Machine-learning estimates, not calculations

[ML-HSE06] polar orthorhombic HfO2, complex of the B-on-Hf substitution and an interstitial K atom at nearest-neighbour separation: energy released by the reaction B_Hf(+1) + K_i(+1) → B_Hf–K_i(+2) = 1.08 eV
[ML-HSE06] 4H-silicon carbide in P63mc, No. 186, pair made of a gold-on-silicon substitution and a vanadium-on-silicon substitution: binding energy (positive if they attract) (Au_Si(-1) + vanadium_Si(0) → Au_Si–vanadium_Si(-1)) = 0.74 eV